Surrogate-model predictions

Formula	Method	Remark	Result
Fd-3m MgAl2O4(100) on F-43m LiAlSi(100)	ML-r2SCAN+rVV10	-	interface separation energy 2.65 J m-2
Na (110) deposited on OsO$_2$ (101)	ML-r2SCAN+rVV10	this method has passed no lab check, and failed one on pairs that react	work of interfacial separation per unit area 1.68 J m-2
MoO$_3$ (100)/InPO$_4$ (011) interface	ML-r2SCAN+rVV10	-	interface separation energy 0.25 J m-2
I-42d AgInTe2(110) on P42/mnm SnO2(100)	ML-r2SCAN+rVV10	-	interface separation energy 0.68 J m-2
NbPd$_3$ (101)/InAs (110) interface	ML-r2SCAN+rVV10	this method failed a lab check: work of separation	interface separation energy 2.5 J m-2
P63/mmc Ti2InN(0001) on P4/nmm SrTiN2(001)	ML-r2SCAN+rVV10	this method failed a lab check: work of separation	interface separation energy 0.91 J m-2
ZrTe$_2$ (0001)/NiB (010) interface	ML-r2SCAN+rVV10	-	interface separation energy 0.75 J m-2
MnAl (001)/Al (111) interface	ML-r2SCAN+rVV10	-	interface separation energy 3.35 J m-2
Y$_2$C (0001)/Co$_2$MnSi (110) interface	ML-r2SCAN+rVV10	-	interface separation energy 3.15 J m-2
YH$_2$ (111)/In (001) interface	ML-r2SCAN+rVV10	-	interface separation energy 1.31 J m-2
Ir (100)/ThS$_2$ (100) interface	ML-r2SCAN+rVV10	this method failed a lab check: work of separation	interface separation energy 2.42 J m-2
P6/mmm YCo5(0001) on I4/mmm Sr4P2O(101)	ML-r2SCAN+rVV10	this method failed a lab check: work of separation	interface separation energy 2.07 J m-2
cubic C (110)/SrBi$_2$O$_4$ (100) interface	ML-r2SCAN+rVV10	-	interface separation energy 0.75 J m-2
AuSn$_4$ (010)/monoclinic ZrO$_2$ (11-1) interface	ML-r2SCAN+rVV10	this method failed a lab check: work of separation	interface separation energy 0.56 J m-2
Zr(0001) on B-ended VB2(0001) (aluminium diboride structure)	ML-r2SCAN+rVV10	this method has passed no lab check, and failed one on pairs that react	work of interfacial separation per unit area 5.92 J m-2
GaSb (110)/NiCl$_2$ (0001) interface	ML-r2SCAN+rVV10	-	interface separation energy 0.2 J m-2
I4/mmm HfH2(101) on P-3m1 SnSe2(0001)	ML-r2SCAN+rVV10	this method failed a lab check: work of separation	interface separation energy 1.88 J m-2
Pd (111)/KSmS$_2$ (0001) interface	ML-r2SCAN+rVV10	this method failed a lab check: work of separation	interface separation energy 0.46 J m-2
ZrB$_2$ (10-11)/Cr$_3$Si (111) interface	ML-r2SCAN+rVV10	-	interface separation energy 4.1 J m-2
LaB$_6$ (111)/V$_2$AlC (0001) interface	ML-r2SCAN+rVV10	-	interface separation energy 4.09 J m-2
Ta$_2$B (001)/SrTiN$_2$ (001) interface	ML-r2SCAN+rVV10	this method failed a lab check: work of separation	interface separation energy 2.2 J m-2
AlTi$_4$N$_3$ (0001)/fcc Co (110) interface	ML-r2SCAN+rVV10	-	interface separation energy 5.25 J m-2
I4/mmm WSi2(001) on Fm-3m ScB12(110)	ML-r2SCAN+rVV10	-	interface separation energy 3.3 J m-2
Na (110) deposited on AlF$_3$ (01−12)	ML-r2SCAN+rVV10	this method failed a lab check: a work of adhesion's change between two substrates	work of interfacial separation per unit area 0.73 J m-2